These calculated values have been blurred a little, so none is exact.

Density functional theory with approximate hybrid DFT (HSE06) puts the (3+/2+) level relative to the valence band maximum for a vacancy–C defect pair (V_O–C_O) in monoclinic ordered Hf0.5Zr0.5O2 (Pc, no. 7, modeled as an ordered alloy) at about 2.77 eV.
In the approximate r2SCAN+rVV10 description of AlInN2 (100) [Pmc21] [wurtzite (11-20)]/SiGe (110) [F-43m], the interfacial work of separation is about 2.0 J m-2.
Note that the approximate hybrid DFT (HSE06) metastable (1-/2-) level's depth below the conduction band minimum for an Y–La defect pair (Y_Hf–La_Hf) in monoclinic ordered Hf0.5Zr0.5O2 (Pc, no. 7, modeled as an ordered alloy) is 4.6 eV.
The approximate DFT (r2SCAN) solute-vacancy binding energy (positive when binding is favorable) for vacancy-mediated vanadium diffusion on the Mo sublattice in molybdenum is 0.0 eV.
We report the approximate DFT (r2SCAN) (2-/3-) level relative to the valence band maximum for a Zr–Ge defect pair (Zr_Al–Ge_Al) in alpha-alumina (R-3c, no. 167) (remark: some electrons of Ge_Al–Zr_Al(-3) may be the host's own) as 6.68 eV.
The interfacial segregation energy relative to bulk In0.5Al0.5As for manganese sitting on aluminum or indium sites where the In0.5Al0.5As layer meets the underlying InP(001) (2D concentration of 1.43×10¹⁴ atoms per cm²), according to approximate hybrid DFT (HSE06), is -0.02 eV.
For reference, the approximate DFT (r2SCAN) upper bound to the energy barrier for migration in three dimensions for Zr migration by the interstitial mechanism in SiC (P63mc, 4H, charge +4) is 3.3 eV.
Going by approximate HSE06 + SOC, the conduction-band edge of MgTe above that of Hg0.1875Cd0.8125Te for the interface of Cd0.8125Hg0.1875Te with MgTe, strained to CdTe (001) should be 1.1 eV.
Approximate hybrid DFT (HSE06) puts the E_bind for neutral defects (positive if bound) for a vacancy–Be defect pair (V_As–Be_Ga) in CuAu-I ordered In0.5Ga0.5As (P-4m2, no. 115, modeled as an ordered alloy) at 1.47 eV.
Entry for the interface of AlP0.6875As0.3125 with Ga0.5625Al0.4375As, strained to GaAs (001): approximate HSE06 + SOC valence-band edge of AlAs0.3125P0.6875 above that of Al0.4375Ga0.5625As = about -0.69 eV.
Q: What is the approximate hybrid DFT (HSE06) E_bind for neutral defects (positive if bound) for a Sn–N defect pair (Sn_Hf–N_O) in monoclinic hafnium oxide? A: 0.07 eV.
We consider Pt in the Co matrix (T = 900 K), for which the approximate DFT (r2SCAN) Gibbs energy of GB segregation is -0.36 eV.
For a Zr–B defect pair (Zr_Al–B_Al) in aluminum nitride, approximate hybrid DFT (HSE06) gives the (2+/1+) level relative to the valence band maximum as 0.1 eV.
Turning to Nb in the Ta matrix (T = 900 K), the approximate DFT (r2SCAN) Gibbs energy of GB segregation amounts to -0.36 eV.
